# Predictions of a model fitted to DFT for possibly hypothetical materials

When GdYV2O8 (#4) (calculated at 300 K) is calculated with ML-r2SCAN, the isotopically pure lattice thermal conductivity is 3.5 W/(m K).